ML-r2SCAN+rVV10 gives W(110) [Im-3m] with a cubic HoMg(100) overlayer (remark: this method failed a lab check) a separation work of 3.3 J/m^2. ML-r2SCAN+rVV10 gives tetragonal BaZrO3(110) with a cubic Pt(111) overlayer (remark: this method failed a lab check) a separation work of 1.5 J/m^2.